Crystal & Method & Remark & Zero-frequency dielectric constant \\
\hline
amorphous Sr82Li18 oxide & ML-r2SCAN & a learned potential made the glass & 13 \\
non-crystalline B2O3/P2O5-doped SiO2 (15.9 mol% B2O3 and 6.1 mol% P2O5) & ML-r2SCAN & a learned potential made the glass & 3.8 \\
amorphous Ta35Hf32Na29La4 oxide & ML-r2SCAN & a learned potential made the glass & 16 \\
non-crystalline HfO2-SiO2-Al2O3 (34.4 mol% SiO2 and 7.5 mol% Al2O3, balance HfO2) & ML-r2SCAN & a learned potential made the glass & 11 \\
amorphous P72La28 at 2.442 g/cm³ & ML-r2SCAN & a learned potential made the glass & 21 \\
amorphous As8Se44Zr48 & ML-r2SCAN & a learned potential made the glass & 20 \\
non-crystalline In2O3-B2O3-WO3 (30.5 mol% WO3 and 21.2 mol% B2O3, balance In2O3) & ML-r2SCAN & a learned potential made the glass & 13 \\
non-crystalline Te35Se23Mg22Ge20 & ML-r2SCAN & a learned potential made the glass & 16 \\
non-crystalline HfO2-ZrO2-TiO2-Al2O3 (29 mol% ZrO2, 19.4 mol% TiO2 and 7.5 mol% Al2O3, balance HfO2) & ML-r2SCAN & a learned potential made the glass & 20 \\
amorphous Al36Ba34Y30 oxynitride with 24% N & ML-r2SCAN & a learned potential made the glass & 15 \\
amorphous Zr48Ta28Al24 oxide & ML-r2SCAN & a learned potential made the glass & 19 \\
non-crystalline Se90S8Ge2 & ML-r2SCAN & a learned potential made the glass & 8 \\
non-crystalline Ta2O5-SiO2-Al2O3-TiO2 (35.1 mol% Ta2O5, 14.2 mol% Al2O3 and 6 mol% TiO2, balance SiO2) & ML-r2SCAN & a learned potential made the glass & 10 \\
non-crystalline Ta2O5-Al2O3-ZrO2 (27.6 mol% ZrO2 and 16.4 mol% Al2O3, balance Ta2O5) & ML-r2SCAN & a learned potential made the glass & 17 \\
amorphous Si77Sb18Al5 oxide & ML-r2SCAN & a learned potential made the glass & 5.0 \\
amorphous Si80Ti17P3 oxide & ML-r2SCAN & a learned potential made the glass & 4.8 \\
amorphous Si54Al36C10 oxide & ML-r2SCAN & a learned potential made the glass & 4.8 \\
non-crystalline Si0.6Hf0.4O2 & ML-r2SCAN & a learned potential made the glass & 8 \\
amorphous Al34Y28Hf27Mo11 oxide & ML-r2SCAN & a learned potential made the glass & 16 \\
amorphous Ta66Mg30Fe4 oxide & ML-r2SCAN & a learned potential made the glass & 17 \\
amorphous Zn40Ge27Si17Bi16 oxide & ML-r2SCAN & a learned potential made the glass & 11 \\
amorphous Zn53Si25W12Ge10 oxide & ML-r2SCAN & a learned potential made the glass & 9 \\
non-crystalline TeO2/Al2O3-doped HfO2 (10.2 mol% TeO2 and 2 mol% Al2O3) & ML-r2SCAN & a learned potential made the glass & 19 \\
non-crystalline Te52Sb36As12 & ML-r2SCAN & a learned potential made the glass & 42 \\